Machine-learning estimates, not calculations

Pt2Ge(10-11) (P-62m) on AuSn4(110) (Ccce)
functional: estimated r2SCAN+rVV10
work of separation: 2.36 J m⁻²

Ti2AlN(0001) (P63/mmc) on W(100) (Im-3m)
functional: estimated r2SCAN+rVV10
work of separation: 5.05 J m⁻²

Hf5Ge3(10-10) (P63/mcm) on Ti3B4(001) (Immm)
functional: estimated r2SCAN+rVV10
work of separation: 3.55 J m⁻²

InGaP2(112) (P-4m2) [zincblende (110)] on RuAl2(111) (Fddd)
functional: estimated r2SCAN+rVV10
work of separation: 1.72 J m⁻²

Al(111) (Fm-3m) on Si(111) (Fd-3m)
functional: estimated r2SCAN+rVV10
remark: this method failed a lab check: work of separation
work of separation: 2.12 J m⁻²

Au(111)–Pd2Si(0001) (Fe2P structure) interface
functional: estimated r2SCAN+rVV10
remark: this method has passed no lab check, and failed one on pairs that react
work of separation: 2.34 J m⁻²

ZrW2(100) (Fd-3m) on GeS(001) (Pnma)
functional: estimated r2SCAN+rVV10
remark: this method failed a lab check: work of separation
work of separation: 3.15 J m⁻²

NdS2(100) (P21/c) on ZrSe3(001) (P21/m)
functional: estimated r2SCAN+rVV10
work of separation: 0.45 J m⁻²

Hf(10-10) (P63/mmc) on LiO(0001) (P63/mmc)
functional: estimated r2SCAN+rVV10
remark: this method failed a lab check: work of separation
work of separation: 7.4 J m⁻²

Pd3Te2(021) (Cmcm) on Si(111) (Fd-3m)
functional: estimated r2SCAN+rVV10
remark: this method failed a lab check: work of separation
work of separation: 2.53 J m⁻²

Os(0001) on SrSnO3(001) (orthorhombic perovskite structure)
functional: estimated r2SCAN+rVV10
remark: this method failed a lab check: a work of adhesion's change between two substrates
work of separation: 2.12 J m⁻²

NaInSe2(10-14) (R-3m) on SrHfO3(001) (Pnma)
functional: estimated r2SCAN+rVV10
work of separation: 0.74 J m⁻²

Zr5Te4(110) (I4/m) on YbIn(100) (Pm-3m)
functional: estimated r2SCAN+rVV10
work of separation: 1.36 J m⁻²

Cu3Al(100) (Pmmn) on GeSe(100) (Pnma)
functional: estimated r2SCAN+rVV10
remark: this method failed a lab check: work of separation
work of separation: 0.96 J m⁻²

YPt2(100) (Fd-3m) on GaN(10-10) (P63mc)
functional: estimated r2SCAN+rVV10
remark: this method failed a lab check: work of separation
work of separation: 2.97 J m⁻²

Co2MnSi(111) (Fm-3m) on Li(110) (Im-3m)
functional: estimated r2SCAN+rVV10
work of separation: 2.53 J m⁻²

I4/mmm NbPd3(001) on Pm-3m CsPbF3(100)
functional: estimated r2SCAN+rVV10
remark: this method failed a lab check: work of separation
work of separation: 1.28 J m⁻²

Pt3Sn(111) on Ta-ended Ta2B(001) (CuAl2 structure)
functional: estimated r2SCAN+rVV10
remark: this method has passed no lab check, and failed one on pairs that react
work of separation: 4.79 J m⁻²

HfRu(111) (Pm-3m) on CaZn2P2(0001) (P-3m1)
functional: estimated r2SCAN+rVV10
remark: this method failed a lab check: work of separation
work of separation: 2.94 J m⁻²

Bi3Se4(0001) (R-3m) on OsAl2(001) (I4/mmm)
functional: estimated r2SCAN+rVV10
remark: this method failed a lab check: work of separation
work of separation: 1.53 J m⁻²

Nb3Au(111) (Pm-3n) on NbTe2(20-1) (C2/m)
functional: estimated r2SCAN+rVV10
work of separation: 2.41 J m⁻²

Pm-3n Nb3Pt(111) on R-3m PdCoO2(01-15)
functional: estimated r2SCAN+rVV10
work of separation: 4.42 J m⁻²

TiAl3(001) (I4/mmm) on Ta(100) (Im-3m)
functional: estimated r2SCAN+rVV10
work of separation: 3.76 J m⁻²

Zn(0001) (P63/mmc) on TaSi2(0001) (P6422)
functional: estimated r2SCAN+rVV10
work of separation: 2.22 J m⁻²

I41md NbAs(001) on Ibam V6Si5(010)
functional: estimated r2SCAN+rVV10
work of separation: 4.53 J m⁻²

Zr(0001) (P63/mmc) on CdSnAs2(110) (I-42d)
functional: estimated r2SCAN+rVV10
remark: this method failed a lab check: work of separation
work of separation: 2.6 J m⁻²

LiGa(111) (Fd-3m) on Bi2O2Se(101) (I4/mmm)
functional: estimated r2SCAN+rVV10
remark: this method failed a lab check: work of separation
work of separation: 1.28 J m⁻²

Pt(100) (Fm-3m) on SiO2(01-11) (P3221)
functional: estimated r2SCAN+rVV10
remark: this method failed a lab check: work of separation
work of separation: 1.38 J m⁻²

BN(110) (F-43m) on ZnAl2Te4(100) (I-4)
functional: estimated r2SCAN+rVV10
work of separation: 0.2 J m⁻²

ScSi(001) (Cmcm) on SrAg5(11-21) (P6/mmm)
functional: estimated r2SCAN+rVV10
work of separation: 1.75 J m⁻²

Cu(111) on CdF2(110) (fluorite structure)
functional: estimated r2SCAN+rVV10
remark: this method failed a lab check: a work of adhesion's change between two substrates
work of separation: 1.05 J m⁻²

YInO3(10-10) (P63cm) on BaZnOS(010) (Cmcm)
functional: estimated r2SCAN+rVV10
work of separation: 0.71 J m⁻²